ML estimates for real and hypothetical materials (not simulated directly):

ML-r2SCAN with HSE06 band edges gives silicon substituting for gallium (Si_Ga) in GaAl3O6 [P-1, #2] (growth conditions giving the lowest defect formation energy) (remark: further charges may be stable) an E_form (EF at midgap) of -0.2 eV. ML-r2SCAN with HSE06 band edges predicts that calcium substituting for strontium (Ca_Sr) in Sr2GeO4 [Fddd, #70] (growth conditions giving the lowest defect formation energy) (remark: further charges may be stable) has an E_form (EF at midgap) of 0.1 eV. an ML model of the study of a defect (r2SCAN, against HSE06's band edges) gives interstitial H in SrSiO3 [C2/c] (remark: further charges may be stable) a defect formation energy at mid-gap under the most favorable growth conditions of 1.1 eV. an ML model of the study of a defect (r2SCAN+rVV10, against HSE06's band edges, with one trapped carrier's self-interaction removed) gives Cl on Se's site in Zn2TeSe [R3m] (remark: further charges may be stable) a defect formation energy at mid-gap under the most favorable growth conditions of 0.7 eV. ML-r2SCAN with HSE06 band edges gives a missing oxygen atom (v_O) in double perovskite Sr2MgWO6 [I4/m, #87] (growth conditions giving the lowest defect formation energy) (remark: further charges may be stable) an E_form (EF at midgap) of -0.8 eV. ML-r2SCAN+rVV10 with HSE06 band edges gives phosphorus substituting for sulfur (P_S) in InS [R3m, #160] (growth conditions giving the lowest defect formation energy) (remark: further charges may be stable) an E_form (EF at midgap) of 1.1 eV. an ML model of the study of a defect (r2SCAN, against HSE06's band edges) predicts that As on Te's site in ZnAlAsTe [C2] (remark: further charges may be stable) has a defect formation energy at mid-gap under the most favorable growth conditions of -0.1 eV. ML-r2SCAN with HSE06 band edges gives a native silver interstitial (Ag_i) in Ag3SbO3 [R3c, #161] (growth conditions giving the lowest defect formation energy) (remark: further charges may be stable) an E_form (EF at midgap) of 1.0 eV. ML-r2SCAN with HSE06 band edges predicts that a native rhodium interstitial (Rh_i) in Li4RhSbO6 [C2, #5] (growth conditions giving the lowest defect formation energy) (remark: further charges may be stable) has an E_form (EF at midgap) of 5.2 eV. ML-r2SCAN with HSE06 band edges gives arsenic substituting for silicon (As_Si) in benitoite-type BaSnSi3O9 (growth conditions giving the lowest defect formation energy) (remark: further charges may be stable) an E_form (EF at midgap) of 1.1 eV. an ML model of the study of a defect (r2SCAN+rVV10, against HSE06's band edges) gives Au on Al's site in Al4Sb3As [P-43m] (remark: further charges may be stable) a defect formation energy at mid-gap under the most favorable growth conditions of 1.8 eV. ML-r2SCAN with HSE06 band edges gives a native germanium interstitial (Ge_i) in GeSi2O2 [P42/mnm, #136] (growth conditions giving the lowest defect formation energy) (remark: further charges may be stable) an E_form (EF at midgap) of 3.0 eV. ML-r2SCAN with HSE06 band edges predicts that gold substituting for oxygen (Au_O) in CuScO2 [R-3m, #166] (growth conditions giving the lowest defect formation energy) (remark: further charges may be stable) has an E_form (EF at midgap) of 4.3 eV. ML-r2SCAN with HSE06 band edges gives carbon substituting for nitrogen (C_N) in GaN [P63mc, #186] (growth conditions giving the lowest defect formation energy) (remark: further charges may be stable) an E_form (EF at midgap) of 1.9 eV. ML-r2SCAN with HSE06 band edges gives a missing lanthanum atom (v_La) in Sr3(LaO3)P [P2, #3] (growth conditions giving the lowest defect formation energy) (remark: further charges may be stable) an E_form (EF at midgap) of 2.1 eV. ML-r2SCAN with HSE06 band edges predicts that lanthanum substituting for barium (La_Ba) in Ba3GaF9 [Pnma, #62] (growth conditions giving the lowest defect formation energy) (remark: further charges may be stable) has an E_form (EF at midgap) of -0.8 eV.